A fitted model's guesses for real and hypothetical materials:

Compound & Functional & Remark & Ideal work of separation [J/m^2] \\
\hline
film of body-centered tetragonal In(101) on tetragonal CdZnTe$_2$(100) [zincblende (110)] & ML-r²SCAN+rVV10 & this method failed a lab check & 0.46 \\
film of rhombohedral Sr$_3$P$_2$O$_8$(0001) on orthorhombic AlGaN$_2$(010) [wurtzite (10-10)] & ML-r²SCAN+rVV10 & this method failed a lab check & 0.88 \\
Cmce Ga(100) on C2/c CaGa4O7(20-1) & ML-r²SCAN+rVV10 & this method failed a lab check & 1.23 \\
Fm-3m CaF2(111) on Fm-3m Xe(110) & ML-r²SCAN+rVV10 & this method failed a lab check & 0.13 \\
film of cubic YMg(110) on cubic BeS(111)B & ML-r²SCAN+rVV10 & this method failed a lab check & 1.74 \\
Pnnm FeSe2(101) on P-6m2 WC(10-10) & ML-r²SCAN+rVV10 & this method failed a lab check & 1.77 \\
P21/m Ta2Se3(10-1) on P63mc ZnS(11-20) & ML-r²SCAN+rVV10 & this method failed a lab check & 0.30 \\
film of cubic BaO(100) on monoclinic Al$_2$O$_3$(100) & ML-r²SCAN+rVV10 & this method failed a lab check & 0.96 \\
film of hexagonal Ti(0001) on cubic YZn(100) & ML-r²SCAN+rVV10 & this method failed a lab check & 3.49 \\
film of tetragonal TeO$_2$(110) on orthorhombic GeSe(001), lattice match 2 & ML-r²SCAN+rVV10 & this method failed a lab check & 0.40 \\
film of β-TeO$_3$(11$\bar{2}$0) on cubic ZrO$_2$(110), lattice match 2 & ML-r²SCAN+rVV10 & this method failed a lab check & 1.78 \\
film of hexagonal NiSb(10$\bar{1}$1) on zircon-type ZrSiO$_4$(110) & ML-r²SCAN+rVV10 & this method failed a lab check & 0.82 \\
film of cubic GaAs(110) on L12 ScRh$_3$(110), lattice match 4 & ML-r²SCAN+rVV10 & this method failed a lab check & 3.12 \\
film of NaCl-type HoAs(100) on orthorhombic PbZrO$_3$(100) & ML-r²SCAN+rVV10 & this method failed a lab check & 0.74 \\
P63/mmc La(0001) on Pmn21 Cu2CdSiS4(010) & ML-r²SCAN+rVV10 & this method failed a lab check & 1.98 \\
film of β-Mo$_2$N(001) on hexagonal AlN(0001)A & ML-r²SCAN+rVV10 & this method failed a lab check & 3.46 \\